Surrogate-model predictions

[ML-estimated HSE06] GaP, Be–Br complex (Be_Ga–Br_P): binding energy (positive if they attract) (Be_Ga(-1) + Br_P(+1) → Be_Ga–Br_P(0)) = 0.78 eV
[ML-predicted HSE06] β-Ga2O3, pair made of a C-on-Ga substitution and vanadium at an interstitial site: binding energy (positive if they attract) (C_Ga(+1) + vanadium_i(0) → C_Ga–vanadium_i(+1)) = 1.69 eV
[surrogate HSE06] ordered Hf0.5Zr0.5O2 (Pc), Mg–P complex (Mg_Hf–P_Zr), ordered alloy: binding energy (positive if they attract) (Mg_Hf(-2) + P_Zr(-1) → Mg_Hf–P_Zr(-3)) = 0.13 eV
[ML-estimated HSE06] hexagonal La2O3, In–Sr complex (In_La–Sr_La): binding energy (positive if they attract) (In_La(0) + Sr_La(+1) → In_La–Sr_La(+1)) = 0.53 eV
[surrogate HSE06] 2H-WSe2 (P6_3/mmc), Ta–Ta complex (Ta_W–Ta_W): binding energy (positive if they attract) (Ta_W(-1) + Ta_W(-1) → Ta_W–Ta_W(-2)) = -0.56 eV
[ML-estimated HSE06] α-Al2O3 (R-3c), As on O's site next to interstitial O: binding energy (positive if they attract) (between neutral defects) = 1.52 eV
[ML-estimated HSE06] HfO2 (Pca21), Fe on Hf's site next to a vacancy of Hf: binding energy (positive if they attract) (Fe_Hf(-1) + v_Hf(-1) → Fe_Hf–v_Hf(-2)) = 0.33 eV
[ML-predicted HSE06] cubic BAs, Se–Si complex (Se_As–Si_As): binding energy (positive if they attract) (Se_As(+1) + Si_As(-1) → Se_As–Si_As(0)) = 0.43 eV
[surrogate HSE06] Si, Cr–Cr complex (Cr_i–Cr_i): binding energy (positive if they attract) (between neutral defects) = 0.98 eV
[surrogate HSE06] monoclinic ZrO2 (P2_1/c), pair made of a Sc-on-Zr substitution and vanadium at an interstitial site: binding energy (positive if they attract) (Fermi level at the conduction band's bottom) = 0 eV
[ML-HSE06] beta-Si3N4 (P6_3/m), Be–C complex (Be_Si–C_Si): binding energy (positive if they attract) (Be_Si(-2) + C_Si(-2) → Be_Si–C_Si(-4)) = -1.3 eV
[surrogate HSE06] α-quartz SiO2 (P3221), Hf on Si's site next to S on O's site: binding energy (positive if they attract) (Fermi level at mid-gap) = 0.08 eV
[ML-predicted HSE06] GaN, Si–vacancy complex (Si_Ga–Vac_Ga): binding energy (positive if they attract) (Si_Ga(+1) + v_Ga(-3) → Si_Ga–v_Ga(-2)) = 1.57 eV
[ML-HSE06] C (Fd-3m), Cl on C's site next to N on C's site: binding energy (positive if they attract) (between neutral defects) = 3.9 eV
[surrogate HSE06] wurtzite zinc(II) oxide, titanium dopant on a zinc site next to a potassium dopant on a zinc site: binding energy (positive if they attract) (between neutral defects) = 3.41 eV
[ML-estimated HSE06] 2H-MoS2, Ti–F complex (Ti_Mo–F_i): binding energy (positive if they attract) (Ti_Mo(-1) + F_i(-1) → Ti_Mo–F_i(-2)) = -0.13 eV
[ML-HSE06] anatase (TiO2), Al–Lu complex (Al_Ti–Lu_Ti): binding energy (positive if they attract) (Al_Ti(-1) + Lu_Ti(+1) → Al_Ti–Lu_Ti(0)) = 0.7 eV
[ML-estimated HSE06] α-quartz GeO2 (P3121), F on O's site next to interstitial Ni: binding energy (positive if they attract) (between neutral defects) = 0.86 eV
[ML-predicted HSE06] HfSiO4 (I41/amd), C on Si's site next to I on O's site: binding energy (positive if they attract) (C_Si(0) + I_O(+1) → C_Si–I_O(+1)) = 1.78 eV
[surrogate HSE06] 4H-SiC, Ga–Pt complex (Ga_C–Pt_Si): binding energy (positive if they attract) (Ga_C(0) + Pt_Si(0) → Ga_C–Pt_Si(0)) = 1.48 eV
[ML-estimated HSE06] zinc-blende SiGe (F-43m), Mg on Ge's site next to interstitial O, an ordered alloy: binding energy (positive if they attract) (Mg_Ge(0) + O_i(0) → Mg_Ge–O_i(0)) = 1.39 eV
[ML-HSE06] GaAs, Lu–Ni complex (Lu_Ga–Ni_i): binding energy (positive if they attract) (Fermi level at the valence band's top) = 0.12 eV
[ML-predicted HSE06] InGaZnO4 (P2/m), Ge–Si complex (Ge_Ga–Si_In), ordered alloy: binding energy (positive if they attract) (between neutral defects) = -0.25 eV
[ML-predicted HSE06] AlN, P–Ti complex (P_Al–Ti_Al): binding energy (positive if they attract) (between neutral defects) = 0.8 eV